Estimates for ideal, clean interfaces

ML-predicted r2SCAN+rVV10 run on cubic LaRu2 (100) on orthorhombic Cu3Ge (001) finished: work of separation = 2.81 J/m²
ML-predicted r2SCAN+rVV10 run on Cmcm Fe3Al2Si4(010) on I4/mmm Pt2Si(101) finished: work of separation = 3.02 J/m²
ML-predicted r2SCAN+rVV10 run on antifluorite Ir2P (100) on hexagonal TaB2 (0001) finished: work of separation = 6.87 J/m²
ML-predicted r2SCAN+rVV10 run on tetragonal Ti2N (110) on cubic Rb2TeCl6 (111) (remark: this method failed a lab check: work of separation) finished: work of separation = 2.16 J/m²
ML-predicted r2SCAN+rVV10 run on cubic FeNi3 (111) on orthorhombic Ru4Si3 (010) finished: work of separation = 4.35 J/m²
ML-predicted r2SCAN+rVV10 run on NaCl (001) (rock salt structure)/Rh (111) interface (remark: this method failed a lab check: a work of adhesion's change between two substrates) finished: work of separation = 0.51 J/m²
ML-predicted r2SCAN+rVV10 run on B27-TiB (101) on ZrSi2-type HfGe2 (001) finished: work of separation = 3.32 J/m²
ML-predicted r2SCAN+rVV10 run on hexagonal ZrB2 (10-11) on anti-ThCr2Si2-type Gd2BiO2 (101) finished: work of separation = 1.61 J/m²
ML-predicted r2SCAN+rVV10 run on cubic NaCl (100) on cubic Li2Te (110) finished: work of separation = 0.23 J/m²
ML-predicted r2SCAN+rVV10 run on pyrochlore Bi2Ir2O7 (110) on rhombohedral Sr3P2O8 (01-12) (remark: this method failed a lab check: work of separation) finished: work of separation = 1.25 J/m²
ML-predicted r2SCAN+rVV10 run on hcp Lu (10-11) on bcc W (110) finished: work of separation = 4.02 J/m²
ML-predicted r2SCAN+rVV10 run on cubic ScN (100) on cubic Si (100) finished: work of separation = 1.24 J/m²
ML-predicted r2SCAN+rVV10 run on monoclinic Pd7Se2 (001) on tetragonal GeO2 (100) (remark: this method failed a lab check: work of separation) finished: work of separation = 0.64 J/m²
ML-predicted r2SCAN+rVV10 run on trigonal SiO2 (10-10) on rhombohedral MgPdF6 (01-12) finished: work of separation = 2.24 J/m²
ML-predicted r2SCAN+rVV10 run on hexagonal NbAu2 (10-10) on trigonal Li2CeP2 (0001) (remark: this method failed a lab check: work of separation) finished: work of separation = 2.32 J/m²
ML-predicted r2SCAN+rVV10 run on rhombohedral MoB2 (10-11) on rhombohedral HgIn (01-12) finished: work of separation = 2.3 J/m²